ML-r2SCAN, without spin-orbit coupling, over all directions gives InGaSeS2 (Cmc21) an effective mass of electrons of 0.231 m_0.
ML-r2SCAN+rVV10 predicts that MgGeAsP (P1, triclinic) has an effective mass of electrons of 0.39 m_0.
ML-r2SCAN+rVV10 gives ScI<sub>3</sub> (Pnma, orthorhombic) an effective mass of electrons of 2.32 m_0.
ML-r2SCAN+rVV10 predicts that RbAlP<sub>2</sub>Se<sub>7</sub> (C2, monoclinic) has an effective mass of electrons of 0.68 m_0.
ML-r2SCAN+rVV10 gives Nb<sub>3</sub>SeFCl<sub>6</sub> (P3m1, trigonal) an effective mass of electrons of 4.9 m_0.
ML-r2SCAN meta-GGA predicts that Ba<sub>2</sub>SrZnCu<sub>2</sub>Sn<sub>23</sub>O<sub>50</sub> (P4/mmm, tetragonal) has an effective mass of electrons of 0.79 m_0.
ML-r2SCAN+rVV10 predicts that C<sub>12</sub>H<sub>13</sub>Cl<sub>3</sub>N<sub>4</sub>O (P-1, triclinic) has an effective mass of electrons of 6.3 m_0.
ML-r2SCAN meta-GGA gives Sr3ZnAl4O10 (Pca21) an effective mass of electrons of 0.45 m_0.
ML-r2SCAN meta-GGA predicts that NbTlNi<sub>2</sub>P<sub>2</sub>W<sub>4</sub>O<sub>20</sub> (P-1, triclinic) has an effective mass of electrons of 5.7 m_0.
ML-r2SCAN+rVV10 predicts that CdAg2NpBr8 (P2/m) has an effective mass of electrons of 14.4 m_0.
ML-r2SCAN+rVV10 gives Fr6Sc2Tl3AsBr18 (C2/m) an effective mass of electrons of 1.30 m_0.
ML-r2SCAN+rVV10 predicts that Zn<sub>2</sub>TeSe<sub>4</sub> (C2/m, monoclinic) has an effective mass of electrons of 0.244 m_0.
ML-r2SCAN+U predicts that MgFe<sub>2</sub>GeO<sub>6</sub> (R3, rhombohedral) has an effective mass of electrons of 7.7 m_0.
ML-r2SCAN meta-GGA predicts that Y(ClO<sub>4</sub>)<sub>3</sub> (P6<sub>3</sub>/m, hexagonal) has an effective mass of electrons of 1.94 m_0.
ML-r2SCAN+U gives NiBa<sub>2</sub>Ti<sub>3</sub>(AsO<sub>4</sub>)<sub>6</sub> (R3, rhombohedral) an effective mass of electrons of 16.3 m_0.
ML-r2SCAN+rVV10 predicts that C<sub>10</sub>H<sub>2</sub>Li<sub>4</sub>O<sub>8</sub> (P2<sub>1</sub>/c, monoclinic) has an effective mass of electrons of 5.8 m_0.
ML-r2SCAN meta-GGA gives TaInMo<sub>2</sub>Se<sub>2</sub>O<sub>12</sub> (P3, trigonal) an effective mass of electrons of 3.1 m_0.
ML-r2SCAN meta-GGA predicts that Pb2MnO4 (P-421c) has an effective mass of electrons of 1.20 m_0.
ML-r2SCAN meta-GGA predicts that CaBi<sub>5</sub>O<sub>7</sub>I<sub>3</sub> (R3, rhombohedral) has an effective mass of electrons of 0.60 m_0.
ML-r2SCAN+rVV10 predicts that Cd3TeSe2 (Fdd2) has an effective mass of electrons of 0.098 m_0.
ML-r2SCAN+rVV10 predicts that ZnAlAsSe (Cc) has an effective mass of electrons of 0.173 m_0.
ML-r2SCAN meta-GGA predicts that SmCdB5O10 (P2_1/c, no. 14) has an effective mass of electrons of 0.72 m_0.
ML-r2SCAN+rVV10 gives TiRuSi<sub>2</sub>Se<sub>6</sub> (R3, rhombohedral) an effective mass of electrons of 3.5 m_0.
ML-r2SCAN+rVV10 predicts that Pb3Tl2ZrCaS7 (C2/c) has an effective mass of electrons of 0.38 m_0.